# Approximate values from a learned model for materials that may not exist (not first-principles results)

Ba8Sb (space group I4/mmm), (101) surface | ML-r²SCAN | surface energy σ: 0.32 J/m2
tetragonal Cd5Te4Se (space group I4/m, no. 87), (3 1 0) face | ML-r2SCAN+rVV10 | surface energy σ: 0.39 J/m2
tetragonal PdHfSiAs (space group P4/nmm, no. 129), (1 0 2) face | ML-r2SCAN+rVV10 | surface energy σ: 1.58 J/m2
V2O5 (space group P4mm), (102) surface | ML-r²SCAN | surface energy σ: 0.37 J/m2
rhombohedral Ag2Li2Ge (space group R-3m, no. 166), (0001) face | ML-r²SCAN | surface energy σ: 0.60 J/m2
hexagonal Lu5Si3N (space group P6_3/mcm, no. 193), (0001) face | ML-r²SCAN | surface energy σ: 1.47 J/m2
tetragonal Al2Ag9Ca (space group I4_1/amd, no. 141), (2 1 0) face | ML-r²SCAN | surface energy σ: 0.98 J/m2
ZrCo3 (space group R-3m), (10-14) surface | ML-r2SCAN+rVV10 | surface energy σ: 2.65 J/m2
monoclinic Mo3SrO10 (space group P2_1/c, no. 14), (0 0 1) face | ML-r²SCAN | surface energy σ: 0.33 J/m2
orthorhombic TaTi2B (space group Cmcm, no. 63), (1 3 0) face | ML-GGA-PBEsol | surface energy σ: 2.68 J/m2
monoclinic PaTl2Te3 (space group C2/m, no. 12), (3 1 1) face | ML-r²SCAN | surface energy σ: 0.28 J/m2
orthorhombic TiAlCoBaO6 (space group Pmc2_1, no. 26), (1 1 0) face | ML-r2SCAN+U | surface energy σ: 1.16 J/m2